Machine-learning estimates, not calculations

sapphire (Al2O3), tellurium-zinc pair (Te_O–Zn_Al) by ML-predicted HSE06 (remark: shallow levels aren't counted) -> charge-state transition level (+/2+) referenced to the VBM 1.4 eV
cubic diamond (C), tin-zirconium pair (Sn_C–Zr_C) by estimated HSE06 (remark: shallow levels aren't counted) -> charge-state transition level (2−/0) referenced to the VBM 5.25 eV
2H-WS2 (P6_3/mmc), scandium-tellurium pair (Sc_W–Te_S) by ML-HSE06 (remark: shallow levels aren't counted) -> charge-state transition level (2−/−) referenced to the VBM 0.66 eV
m-HfO2, lanthanum-oxygen pair (La_Hf–O_i) by ML-estimated HSE06 (remark: shallow levels aren't counted) -> charge-state transition level (3−/−) referenced to the VBM 2.69 eV